Approximate values: calculated results with some random noise added.

This section concerns a complex of substitutional Ge and substitutional Se (GeSi–SeSi) in Si, whose pairing energy (Ge<sub>Si</sub><sup>×</sup> + Se<sub>Si</sub><sup>•</sup> → (Ge<sub>Si</sub>-Se<sub>Si</sub>)<sup>•</sup>, isolated defects minus complex) in approximate hybrid DFT (HSE06) is 0.2 eV.
[approximate hybrid DFT (HSE06)] The (+1/0) charge transition level above the VBM for a complex of substitutional N and substitutional N (NC–NC) in diamond (C) is 0.97 eV.
The segregation energy from bulk GaN that approximate hybrid DFT (HSE06) assigns to Cd in place of Ga or In at the interface of In0.25Ga0.75N on GaN(0001) (2.85×10¹⁴ per cm²) (remark: a nearly equal site gives another shift) is -0.21 eV.
This section concerns C on As's site next to interstitial H in cubic BAs (F-43m), whose pairing energy (neutral defects, isolated defects minus complex) in approximate hybrid DFT (HSE06) is about 2.6 eV.
In the approximate PBE0 description of a complex of substitutional C on the O site and substitutional Y on the Al site (CO–YAl) in alpha-Al<sub>2</sub>O<sub>3</sub> (remark: C_O–Y_Al(+6) may not be converged; the host may rearrange around C_O–Y_Al(+6); C_O(+6) may not be converged), the pairing energy (C<sub>O</sub><sup>••••••</sup> + Y<sub>Al</sub><sup>×</sup> → (C<sub>O</sub>-Y<sub>Al</sub>)<sup>••••••</sup>, isolated defects minus complex) is 0.7 eV.
At the approximate r2SCAN+rVV10 with HSE06 band edges level, the conduction band step from the substrate to the film for Fm-3m SrO(100) on R-3 CaSnF6(11-20) is 3.04 eV.
The approximate DFT (r2SCAN) result for the change in the band offsets of Ge relative to Si<sub>0.25</sub>Ge<sub>0.75</sub> of Pb_Ge or Pb_Si at the Ge/Si<sub>0.25</sub>Ge<sub>0.75</sub>(001) heterointerface (1.59×10¹⁴ per cm²) (remark: the alloy is an ordered stand-in) is 0.01 eV.
The valence band step from the top layer to the bottom layer that approximate r2SCAN+rVV10 with HSE06 band edges assigns to PbI<sub>2</sub>/BiTeCl bilayer (remark: this method failed a lab check: barrier for holes) is -0.67 eV.
